Machine-learning estimates for materials that may not exist (not calculations):

[ML-r²SCAN, quasi-harmonic to first order] Ac3Pr4GaO12 (Pnma): average linear CTE at room temperature (r2SCAN) = 9 ppm/°C
[ML-r2SCAN meta-GGA] crystalline Ru3Pt on amorphous HfSiO4 with 2 O/nm² between them (remark: a learned potential made the glass; this method failed a lab check): effective metal work function = 5.3 eV
[ML-r2SCAN meta-GGA] amorphous Fe59Co30Nb11 (remark: a learned potential made the glass): formation energy relative to the pure elements = 0.1 eV atom⁻¹
[ML-r2SCAN meta-GGA] BaIr5B3 (P-6m2, hexagonal): free-carrier plasma frequency = 4.2 eV